Predictions of a model fitted to DFT for materials that may not exist (not simulated directly):

| compound | space group | system | theory | remark | result |
|---|---|---|---|---|---|
| Y2C (0001)/AlP (110) | - | - | ML-r2SCAN+rVV10 | this method failed a lab check | work of separation 2.19 J/m² |
| CoZnGa4(121) | Ibam | - | ML-DFT-r2SCAN | - | electron work function 4.30 eV |
| Zr4GaC3 | P6_3/mmc | - | ML-DFT-r2SCAN | without LO-TO splitting | highest optical phonon frequency at Γ 621 1/cm |
| Np7UGa16Te16Se16(100) | P2 | - | ML-DFT-r2SCAN | - | surface energy σ 0.40 J/m² |
| Sc4ThN4 | I4/m | - | ML-r2SCAN+rVV10 | - | estimated energy band gap 0.00 eV |
| TaO2 (101)/AgGaTe2 (101) | - | - | ML-r2SCAN+rVV10 | this method failed a lab check | work of separation 0.86 J/m² |
| Si3GePb3Se4 | I-4m2 | (Pb_Si + Si_Pb) defect complex, charge: 0 | ML-DFT-r2SCAN | - | formation energy of a close antisite pair 1.60 eV |
| SrTa11Si24 | C2 | - | ML-DFT-r2SCAN | - | estimated energy band gap 0.00 eV |
| amorphous Ga58Lu25Si17 oxide | - | - | ML-DFT-r2SCAN | a learned potential made the glass | static relative permittivity εr 10.7 |
| non-crystalline ZnO-BaO-La2O3 (molar ratio 52.7:37.4:9.9) | - | - | ML-r2SCAN+rVV10 | a learned potential made the glass | gravimetric density 5.67 g cm⁻³ |
| rhombohedral CuAlO2 (01-12)/BaZrO3 (100) junction | - | - | ML-r2SCAN+rVV10 with HSE06 band edges | - | valence band offset (CuAlO2 relative to BaZrO3) 1.95 eV |
| BaSe (100)/Al4CO4 (110) | - | - | ML-r2SCAN+rVV10 | this method failed a lab check | work of separation 0.74 J/m² |
| Rb3CoF5 | I4/mcm | - | ML-r2SCAN+U | - | electron effective mass 23.4 mₑ |
| Bi2Ge2Se5 | P-3m1 | Sb substituting for Bi | ML-r2SCAN+rVV10 with HSE06 band edges | further charges may be stable | (0/-1) level relative to the valence band maximum 0.46 eV |
| Hg in Ru at 450 K | - | - | ML-DFT-r2SCAN | - | free energy of solute segregation to grain boundaries -0.92 eV |
| KTbS2 | R-3m | - | ML-DFT-r2SCAN | - | bulk modulus 47.0 GPa |
| NiSc/a-HfSiO4 | - | - | ML-DFT-r2SCAN | a learned potential made the glass; this method failed a lab check | EWF 3.77 eV |
| a-Sc0.6Nd0.4O1.5/InAlAs2 gate stack | - | - | ML-r2SCAN with hybrid band edges | a learned potential made the glass; this method failed a lab check; 4f levels left out | CBO (Sc0.6Nd0.4O1.5 minus InAlAs2) 1.81 eV |
| amorphous Te65Si35 oxide | - | - | ML-DFT-r2SCAN | a learned potential made the glass | static relative permittivity εr 13.6 |
| amorphous SiO2/HfO2 interface modified by an oxide layer of 75 at.% Sn and 25 at.% Bi on a cation basis | - | - | ML-DFT-r2SCAN | a learned potential made the glass; this method failed a lab check; the HfO2 is largely crystalline | threshold-voltage change (ΔVTH) -0.212 V |
| crystalline Zr3AlN4 on amorphous Al2O3 | - | - | ML-DFT-r2SCAN | a learned potential made the glass; this method failed a lab check | EWF 3.95 eV |
| BaAs2Ga4(0001) | R3m | - | ML-DFT-r2SCAN | - | electron work function 3.34 eV |
| R-3m Bi(01-15) on Fm-3m MgO(100) | - | - | ML-r2SCAN+rVV10 with HSE06 band edges | this method failed a lab check | n-SBH 4.15 eV |
| non-crystalline Si0.42C0.36H0.22 (2.052 g/cc) | - | - | ML-r2SCAN+rVV10 | a learned potential made the glass | energy of formation from the elements 0.17 eV atom⁻¹ |